SrHfO3(010) (Pnma)/RbF(100) (Fm-3m); ML-r2SCAN+rVV10 (remark: this method failed a lab check); W_sep 1.9 J/m2
Cr(110)–β-YF3-type YF3(111) interface; ML-r2SCAN+rVV10 with HSE06 band edges; Φ_Bn 3.5 eV
ScHfRu (Amm2, no. 38); ML-r2SCAN; direction-averaged coefficient of linear thermal expansion (CLTE) at room temperature 8 ppm/K
SrBi6V4O20 (P-1, no. 2), vacant Sr site, in the growth limit that most favours this defect; ML-r2SCAN with HSE06 band edges (remark: further charges may be stable); ΔH_f (E_F = E_VBM + E_g/2) 0.8 eV
Ni3C(10-14) (R-3c) on KH(100) (Fm-3m); ML-r2SCAN+rVV10 with HSE06 band edges (remark: this method failed a lab check); Φ_Bn 0.8 eV
Au3BiN4 (Cm, no. 8); ML-r2SCAN; optical dielectric constant 9
Pb–BAs(110) interface; ML-r2SCAN; areal energy density of the interface 1.0 J/m2
hcp wolfram, dilute Mn impurity; ML-r2SCAN; heat of solution with respect to the pure elemental solute 0.6 eV
glassy Zr44Al18N38; ML-r2SCAN (remark: a learned potential made the glass; the modulus is about 15% above a fully relaxed glass's); Young's modulus 172 GPa
amorphous Ca36Te41Se23; ML-r2SCAN+rVV10 (remark: a learned potential made the glass); ΔE_form -1.0 eV atom⁻¹
NaLaSc6Ti6Pt4 (P-1, no. 2); ML-r2SCAN; E_form -0.6 eV atom⁻¹
amorphous Si90Hf10 oxynitride with 77% N; ML-r2SCAN+rVV10 (remark: a learned potential made the glass); Young's modulus 207 GPa
Ge/InAlP (In fraction 0.8125) heterojunction, pseudomorphic on InP(001); ML-HSE06 + SOC (remark: this method failed a lab check); valence-band edge of Ge above that of In0.8125Al0.1875P 1.1 eV
Sr2Cu4SnGe3O14 (Pnma, no. 62); ML-HSE06; estimated E_g 3.8 eV
CrTc on amorphous ZrO2; ML-r2SCAN (remark: a learned potential made the glass; this method failed a lab check); EWF 4.2 eV
Cu2MgSiS4(110) (Pmn21)/InSe(0001) (P-6m2); ML-r2SCAN+rVV10 (remark: this method failed a lab check); W_sep 0.2 J/m2